Estimated by a model fitted to DFT

hexagonal La2O3 (space group P-3m1), nearest-neighbor pair of a Cu_i interstitial and gallium substituting for lanthanum by surrogate HSE06 -> complex binding energy, Ga_La(-2) + Cu_i(0) → Ga_La–Cu_i(-2) 0.89 eV
wurtzite GaN, C replacing a Ga atom next to substitutional Hf on the Ga sublattice by estimated HSE06 -> pair binding energy at total charge +2 0.04 eV
diamond cubic Si, Li_i-Si_i complex by ML-predicted HSE06 -> binding energy (positive if they attract) (Li_i(+1) + Si_i(0) → Li_i–Si_i(+1)) 0.66 eV
crystalline InGaZnO4, with Ga and Zn ordered in rows, Ca_Zn-V_In complex by ML-HSE06 -> binding energy (positive if they attract) (Fermi level at the conduction band's bottom) 0.17 eV